Machine-learning estimates, not calculations

We ran ML-r²SCAN+rVV10 on a film of Fm-3m Cu(110) on Pmmn TaNi3(010) and found that its work of separation is 4.1 J/m².
We ran ML-r²SCAN+rVV10 on a film of P42/n Zr3Si(110) on R-3 MgTiO3(01-12) (remark: this method failed a lab check: work of separation) and found that its work of separation is 2.5 J/m².
We ran ML-r²SCAN+rVV10 on Ni(111) in contact with Nb-terminated NbB2(0001) (remark: this method has passed no lab check, and failed one on pairs that react) and found that its work of separation is 5.3 J/m².
We ran ML-r²SCAN+rVV10 on P63/mmc Ti(10-10) on Pnma BaCl2(100) (remark: this method failed a lab check: work of separation) and found that its work of separation is 1.1 J/m².
When a film of Pm-3m VRh3(110) on Pbca HfO2(010) is calculated with ML-r²SCAN+rVV10 (remark: this method failed a lab check: work of separation), the work of separation is 2.5 J/m².
We ran ML-r²SCAN+rVV10 on a film of Fm-3m Pt(100) on Cmcm AgCuS(110) (remark: this method failed a lab check: work of separation) and found that its work of separation is 2.4 J/m².
When a film of Fm-3m TaC(100) on P42/mnm TiO2(100) is calculated with ML-r²SCAN+rVV10 (remark: this method failed a lab check: work of separation), the work of separation is 0.9 J/m².
We ran ML-r²SCAN+rVV10 on a film of P213 PdGa(100) on I4/mmm In(101) and found that its work of separation is 1.7 J/m².
When Pbam Ti9Se2(010) on Pm-3m ScAl3(111) is calculated with ML-r²SCAN+rVV10, the work of separation is 2.2 J/m².
We ran ML-r²SCAN+rVV10 on a film of Fd-3m LaRu2(111) on Fddd TiSi2(010) and found that its work of separation is 3.5 J/m².
When a film of Pm-3m LuPd(100) on Cmcm Pd3S(110) is calculated with ML-r²SCAN+rVV10, the work of separation is 4.5 J/m².
We ran ML-r²SCAN+rVV10 on a film of Pnma Ni2Ge(001) on Fm-3m LiBr(100) (remark: this method failed a lab check: work of separation) and found that its work of separation is 0.8 J/m².